Surrogate-model predictions

Ce (001) deposited on VN (110) (rock salt type) by surrogate r2SCAN+rVV10 (remark: this method has passed no lab check, and failed one on pairs that react) → reversible work per unit area to separate the interface into two free surfaces 3.68 J/m²